ML estimates:

Calculations on monolayer HfS2 on Sb(01-12) with ML-r2SCAN+rVV10 yield an unrelaxed interfacial cleavage energy of 0.34 J/m^2.
Calculations on orthorhombic Al3Fe13 (Amm2) with ML-r2SCAN, quasi-harmonic to first order yield a mean linear thermal expansion coefficient at 300 K from r2SCAN of 11.6 ppm/K.